These notes report only estimates from a machine-learned model of what the named methods would give, not calculations or measurements. Some random noise has been added.

With the surrogate hybrid DFT (HSE06) functional, the binding energy Eb for neutral pair from neutral constituents (positive = bound) for a defect pair of a carbon-on-germanium substitution and a scandium-on-germanium substitution (C_{Ge}–Sc_{Ge}) in zincblende SiGe (ordered arrangement of the alloy atoms) works out to 0.6 eV.
What does surrogate hybrid DFT (HSE06) give for the attachment energy (one extra neutral interstitial joining a neutral cluster, positive if bound) of the Hf_i defect attached to a single Se2V defect in elemental silicon (Si)? 2.3 eV.
Density functional theory with surrogate DFT (r2SCAN) puts the relaxed work of separation (impurity left on the energetically preferred surface) for Au (111)/VSi2 (0001) with Zr at a coverage of 1 ML between film and substrate (remark: not checked against measurements) at about 3.3 J m-2.
In the surrogate r2SCAN+rVV10 description of the Fe (110)/WO3 (001) interface after the addition of 9.2e14 atoms/cm² of N (remark: this method failed a lab check: a work of adhesion's change between two substrates), the relaxed work of separation (impurity left on the energetically preferred surface) is 0.54 J m-2.
Result for an As vacancy defect paired with a substitutional Cr impurity at the Ga site in CuAu-I ordered In0.5Ga0.5As (P-4m2, No. 115, an ordered alloy), surrogate hybrid DFT (HSE06) level, E_b for neutral defects (> 0 is attractive): -0.4 eV.
The value we adopt for the surrogate r2SCAN+rVV10 relaxed separation work (lower of the values for leaving the impurity on the film or on the substrate) of the interface between Ag (001) and IrO2 (100) containing 11.8 atoms of F per square nanometre (remark: this method has passed no lab check, and failed one on pairs that react) is about 2.3 J m-2.
